{"compound": "WN on GaN(0001)", "method": "ML-r2SCAN with HSE06 band edges", "remark": "this method failed a lab check", "n-SBH [eV]": 0.16}
{"compound": "TiB on CdZnTe2(110)", "method": "ML-r2SCAN with HSE06 band edges", "remark": "this method failed a lab check", "n-SBH [eV]": 0.41}
{"compound": "MoNi4 on CdZnTe2(001)", "method": "ML-r2SCAN with HSE06 band edges", "remark": "this method failed a lab check", "n-SBH [eV]": 0.87}
{"compound": "LaIr5 on 3C-SiC(110)", "method": "ML-r2SCAN with HSE06 band edges", "remark": "this method failed a lab check", "n-SBH [eV]": 0.54}
{"compound": "Au3Cu on AlSb(001)", "method": "ML-r2SCAN with HSE06 band edges", "remark": "this method failed a lab check", "n-SBH [eV]": 1.03}
{"compound": "YNi on ZnTe(001)", "method": "ML-r2SCAN with HSE06 band edges", "remark": "this method failed a lab check", "n-SBH [eV]": 0.79}
{"compound": "Hf5Si3 on Si(111), with Li segregated at the interface", "method": "ML-r2SCAN with HSE06 band edges", "remark": "this method failed a lab check", "n-SBH [eV]": 0.39}
{"compound": "ErAu on Si(111)", "method": "ML-r2SCAN with HSE06 band edges", "remark": "this method failed a lab check; 4f levels left out", "n-SBH [eV]": 0.29}
{"compound": "Ru2Si on 3C-SiC(100)", "method": "ML-r2SCAN with HSE06 band edges", "remark": "this method failed a lab check", "n-SBH [eV]": 0.62}
{"compound": "TaRu on β-Ga2O3(001)", "method": "ML-r2SCAN with HSE06 band edges", "remark": "this method failed a lab check", "n-SBH [eV]": 0.12}
{"compound": "CuSe2 on AlN(0001)", "method": "ML-r2SCAN with HSE06 band edges", "remark": "this method failed a lab check", "n-SBH [eV]": 2.30}
{"compound": "Ca2In on H-terminated diamond(111)", "method": "ML-r2SCAN with HSE06 band edges", "remark": "this method failed a lab check", "n-SBH [eV]": 3.70}
{"compound": "RuB2 on ZnSe(001)", "method": "ML-r2SCAN with HSE06 band edges", "remark": "this method failed a lab check", "n-SBH [eV]": 1.00}
{"compound": "Pd on Ge(110)", "method": "ML-r2SCAN with HSE06 band edges", "remark": "this method failed a lab check", "n-SBH [eV]": 0.65}
{"compound": "NbPd3 on Ge(111)", "method": "ML-r2SCAN with HSE06 band edges", "remark": "this method failed a lab check", "n-SBH [eV]": 0.61}
{"compound": "Ti2Ga3 on 6H-SiC(0001)", "method": "ML-r2SCAN with HSE06 band edges", "remark": "this method failed a lab check", "n-SBH [eV]": 0.73}